Values estimated by a neural network for possibly hypothetical materials (not simulated directly)

Ti6PtSn in P-6m2 by ML-r2SCAN meta-GGA -> absorption cross section per particle volume (C_abs/V) for a small sphere immersed in water, 400 to 700 nm 14.4 μm²/μm³
Au2Ag7Zn3 in P2/m by ML-r2SCAN meta-GGA -> absorption cross section per particle volume (C_abs/V) for a small sphere immersed in water, 400 to 700 nm 25.3 μm²/μm³
Mo2NiGa5 in P-4m2 by ML-r2SCAN meta-GGA -> absorption cross section per particle volume (C_abs/V) for a small sphere immersed in water, 400 to 700 nm 7.84 μm²/μm³
LaPdCuGa in R3m by ML-r2SCAN meta-GGA -> absorption cross section per particle volume (C_abs/V) for a small sphere immersed in water, 400 to 700 nm 25.7 μm²/μm³
Sc2Ru4OsSi in Amm2 by ML-r2SCAN meta-GGA -> absorption cross section per particle volume (C_abs/V) for a small sphere immersed in water, 400 to 700 nm 10.1 μm²/μm³
Sr2Tl2In2HgPb in Pm by ML-r²SCAN+rVV10 -> absorption cross section per particle volume (C_abs/V) for a small sphere immersed in water, 400 to 700 nm 15.1 μm²/μm³
La5Al8Ru9 in R3m by ML-r2SCAN meta-GGA -> absorption cross section per particle volume (C_abs/V) for a small sphere immersed in water, 400 to 700 nm 14.5 μm²/μm³
Ca3FeAu4O4 in P4/nmm by ML-r2SCAN meta-GGA -> absorption cross section per particle volume (C_abs/V) for a small sphere immersed in water, 400 to 700 nm 21.8 μm²/μm³
TaRuRh in P3m1 by ML-r2SCAN meta-GGA -> absorption cross section per particle volume (C_abs/V) for a small sphere immersed in water, 400 to 700 nm 7.42 μm²/μm³
Ca2Pd4BiAs3 in P-4m2 by ML-r2SCAN meta-GGA -> absorption cross section per particle volume (C_abs/V) for a small sphere immersed in water, 400 to 700 nm 27.8 μm²/μm³
Y6Sb3Bi2Se in C2/m by ML-r²SCAN+rVV10 -> absorption cross section per particle volume (C_abs/V) for a small sphere immersed in water, 400 to 700 nm 11.1 μm²/μm³
LaRuZnSi2 in I-4m2 by ML-r2SCAN meta-GGA -> absorption cross section per particle volume (C_abs/V) for a small sphere immersed in water, 400 to 700 nm 15.7 μm²/μm³
Ca5Au2Ge in I4/mcm by ML-r2SCAN meta-GGA -> absorption cross section per particle volume (C_abs/V) for a small sphere immersed in water, 400 to 700 nm 31.2 μm²/μm³
Y2IrW3 in Fmmm by ML-r2SCAN meta-GGA -> absorption cross section per particle volume (C_abs/V) for a small sphere immersed in water, 400 to 700 nm 11.7 μm²/μm³
Ba2In4GaMg3 in P-4m2 by ML-r2SCAN meta-GGA -> absorption cross section per particle volume (C_abs/V) for a small sphere immersed in water, 400 to 700 nm 14.9 μm²/μm³
La4Pd5Zn2 in P2/m by ML-r2SCAN meta-GGA -> absorption cross section per particle volume (C_abs/V) for a small sphere immersed in water, 400 to 700 nm 19.2 μm²/μm³
Sr2Ga4GeSb3 in P-4m2 by ML-r2SCAN meta-GGA -> absorption cross section per particle volume (C_abs/V) for a small sphere immersed in water, 400 to 700 nm 11.4 μm²/μm³
Sr3Ga6Co4CuPd in Pmm2 by ML-r2SCAN meta-GGA -> absorption cross section per particle volume (C_abs/V) for a small sphere immersed in water, 400 to 700 nm 21.5 μm²/μm³
Mn21Cr3Co12Pd2 in P4/mmm by ML-r2SCAN meta-GGA -> absorption cross section per particle volume (C_abs/V) for a small sphere immersed in water, 400 to 700 nm 10.1 μm²/μm³
Nb5Ga2 in Ibam by ML-r2SCAN meta-GGA -> absorption cross section per particle volume (C_abs/V) for a small sphere immersed in water, 400 to 700 nm 11.2 μm²/μm³
TiNiAl3 in Pnma by ML-r2SCAN meta-GGA -> absorption cross section per particle volume (C_abs/V) for a small sphere immersed in water, 400 to 700 nm 13.4 μm²/μm³
K4Ba2CrPd3 in P3m1 by ML-r2SCAN meta-GGA -> absorption cross section per particle volume (C_abs/V) for a small sphere immersed in water, 400 to 700 nm 31.7 μm²/μm³
Y5Cu4Al in P4/mmm by ML-r2SCAN meta-GGA -> absorption cross section per particle volume (C_abs/V) for a small sphere immersed in water, 400 to 700 nm 22.9 μm²/μm³
YScTe2 in R3m by ML-r2SCAN meta-GGA -> absorption cross section per particle volume (C_abs/V) for a small sphere immersed in water, 400 to 700 nm 18.1 μm²/μm³
AgZn3 in R-3m by ML-r2SCAN meta-GGA -> absorption cross section per particle volume (C_abs/V) for a small sphere immersed in water, 400 to 700 nm 8.62 μm²/μm³
CaSc3PtSe in Pmma by ML-r2SCAN meta-GGA -> absorption cross section per particle volume (C_abs/V) for a small sphere immersed in water, 400 to 700 nm 23.5 μm²/μm³
Cu2Zn3Al in Fddd by ML-r2SCAN meta-GGA -> absorption cross section per particle volume (C_abs/V) for a small sphere immersed in water, 400 to 700 nm 10.1 μm²/μm³
Mg2IrZn3 in P63/mmc by ML-r2SCAN meta-GGA -> absorption cross section per particle volume (C_abs/V) for a small sphere immersed in water, 400 to 700 nm 16.9 μm²/μm³
DyScAgPd5 in Imma by ML-r2SCAN meta-GGA -> absorption cross section per particle volume (C_abs/V) for a small sphere immersed in water, 400 to 700 nm 13.1 μm²/μm³
Y3Al4Pd4 in R3m by ML-r2SCAN meta-GGA -> absorption cross section per particle volume (C_abs/V) for a small sphere immersed in water, 400 to 700 nm 23.1 μm²/μm³
LaY2Mg2Zr4Pt6 in P21/m by ML-r2SCAN meta-GGA -> absorption cross section per particle volume (C_abs/V) for a small sphere immersed in water, 400 to 700 nm 18.7 μm²/μm³
Ca4ZnCoRu3Rh3 in Amm2 by ML-r2SCAN meta-GGA -> absorption cross section per particle volume (C_abs/V) for a small sphere immersed in water, 400 to 700 nm 16.0 μm²/μm³